Estimated by a model fitted to DFT

monoclinic ZrO2 [P21/c], Ba on Zr's site next to interstitial Cl; estimated DFT-HSE06; binding energy for neutral defects (positive means attraction) 1.74 eV
Si2N2O [Cmc21], Sb on Si's site next to a vacancy of N; ML-estimated DFT-HSE06; binding energy for (Sb_Si–V_N)•• formed from Sb_Si• + V_N• (positive means attraction) 0.89 eV
monoclinic Ga₂O₃, Y_Ga–Nᵢ; surrogate DFT-HSE06; binding energy for (Y_Ga–Nᵢ)′ formed from Y_Ga× + Nᵢ′ (positive means attraction) 0.42 eV
α-Al₂O₃ [R3̄c], Be_Al–Ti_Al; ML-estimated DFT-HSE06; binding energy for (Be_Al–Ti_Al)• formed from Be_Al× + Ti_Al• (positive means attraction) 0.29 eV
HfZrO₄ [Pc], Hᵢ–Mnᵢ, chemically ordered alloy; estimated DFT-HSE06; binding energy for (Hᵢ–Mnᵢ)• formed from Hᵢ• + Mnᵢ× (positive means attraction) 0.23 eV
monoclinic HfO₂ [P2₁/c], Na_Hf–Na_Hf; ML-predicted DFT-HSE06; binding energy for neutral defects (positive means attraction) 1.2 eV
low quartz (SiO₂), V_Si–Fᵢ; ML-estimated DFT-HSE06; binding energy for neutral defects (positive means attraction) 2.23 eV
4H-SiC, Mg_Si–Nᵢ; ML-DFT-HSE06; binding energy for neutral defects (positive means attraction) 2.4 eV
GaN, Cd_Ga–Zn_Ga; surrogate DFT-HSE06; binding energy for (Cd_Ga–Zn_Ga)× formed from Cd_Ga× + Zn_Ga× (positive means attraction) 0.36 eV
ZnO, As_Zn–Ti_Zn; ML-predicted DFT-HSE06; binding energy for (As_Zn–Ti_Zn)•• formed from As_Zn• + Ti_Zn• (positive means attraction) -0.2 eV
c-BAs, Be_B–Ga_As; ML-DFT-HSE06; binding energy for (Be_B–Ga_As)′′ formed from Be_B′ + Ga_As′ (positive means attraction) -0.68 eV
tetragonal rutile SnO₂, P substitutional on O neighboring a vanadium interstitial defect; ML-predicted DFT-HSE06; binding energy for (P_O–vanadiumᵢ)•••••• formed from P_O••• + vanadiumᵢ••• (positive means attraction) -1.83 eV
beta-Si₃N₄, Li_Si–Crᵢ; ML-DFT-HSE06; binding energy for (Li_Si–Crᵢ)• formed from Li_Si′ + Crᵢ•• (positive means attraction) 3.81 eV
hexagonal La₂O₃, F_O–Te_O; ML-predicted DFT-HSE06; binding energy for (F_O–Te_O)••••• formed from F_O• + Te_O•••• (positive means attraction) -0.19 eV
cubic Sc2O3 [Ia-3], F on O's site next to Ga on Sc's site; ML-DFT-HSE06; binding energy for neutral defects (positive means attraction) 0.57 eV
anatase TiO₂ [I4₁/amd], F_O–Naᵢ; ML-estimated DFT-HSE06; binding energy for (F_O–Naᵢ)•• formed from F_O• + Naᵢ• (positive means attraction) -0.11 eV
GaAs, Ag_Ga–Mnᵢ; surrogate DFT-HSE06; binding energy for (Ag_Ga–Mnᵢ)• formed from Ag_Ga′ + Mnᵢ•• (positive means attraction) 1.17 eV
h-BN, Be_B–S_N; ML-DFT-HSE06; binding energy for neutral defects (positive means attraction) 5.87 eV
AlN, C_N–Mo_Al; estimated DFT-HSE06; binding energy for (C_N–Mo_Al)′ formed from C_N′ + Mo_Al× (positive means attraction) 0.5 eV
rutile GeO₂ [P4₂/mnm], Fe_Ge–Sb_Ge; ML-DFT-HSE06; binding energy for (Fe_Ge–Sb_Ge)× formed from Fe_Ge′ + Sb_Ge• (positive means attraction) 0.51 eV
CaF₂ [Fm3̄m], N_F–Zr_Ca; ML-estimated DFT-HSE06; binding energy for (N_F–Zr_Ca)′ formed from N_F′′ + Zr_Ca• (positive means attraction) 2.08 eV
zinc blende SiGe, Hf_Ge–Sb_Si, chemically ordered alloy; estimated DFT-HSE06; binding energy for (Hf_Ge–Sb_Si)• formed from Hf_Ge× + Sb_Si• (positive means attraction) 0.24 eV
bixbyite In₂O₃, Ba_In–Cd_In; ML-estimated DFT-HSE06; binding energy for (Ba_In–Cd_In)′′ formed from Ba_In′ + Cd_In′ (positive means attraction) -0.3 eV
rhombohedral LaAlO3 [R-3c], Li on Al's site next to Sc on Al's site; ML-DFT-HSE06; binding energy for (Li_Al–Sc_Al)′′ formed from Li_Al′′ + Sc_Al× (positive means attraction) 0.06 eV
GaP, Be_Ga–Si_Ga; ML-predicted DFT-HSE06; binding energy for neutral defects (positive means attraction) 2.58 eV
InP, N_P–Zr_In; estimated DFT-HSE06; binding energy for Fermi energy at the valence band edge (positive means attraction) 0.06 eV
C [Fd3̄m], B_C–Ti_C; ML-predicted DFT-HSE06; binding energy for (B_C–Ti_C)• formed from B_C′ + Ti_C• + h⁺ (positive means attraction) 2.34 eV
InGaZnO₄ [P2/m], Re_Zn–Ti_Ga, chemically ordered alloy; estimated DFT-HSE06; binding energy for neutral defects (positive means attraction) -0.18 eV
GaSb, C_Ga–Cᵢ; ML-estimated DFT-HSE06; binding energy for Fermi energy at the valence band edge (positive means attraction) 1.45 eV
zinc-blende CdTe [F-43m], Ge on Cd's site next to a vacancy of Te; surrogate DFT-HSE06; binding energy for (Ge_Cd–V_Te)•• formed from Ge_Cd× + V_Te•• (positive means attraction) 0.59 eV
2H-WS₂, Y_W–Oᵢ; surrogate DFT-HSE06; binding energy for (Y_W–Oᵢ)′′ formed from Y_W′′ + Oᵢ× (positive means attraction) 0.49 eV
Si, Pd_Si–Pd_Si; estimated DFT-HSE06; binding energy for (Pd_Si–Pd_Si)′ formed from Pd_Si′ + Pd_Si× (positive means attraction) 1.25 eV